A fitted model's guesses for real and hypothetical materials (not simulated directly):

| crystal | space group | method | remark | result |
|---|---|---|---|---|
| amorphous Mn22H27Sr24Hf27 at 2.484 g/cm³ | - | ML-r²SCAN+rVV10 | a learned potential made the glass | formation energy per atom 0.0 eV per atom |
| NiTeSe2 | R-3m | ML-r²SCAN+rVV10 | - | plasma frequency 4.4 eV |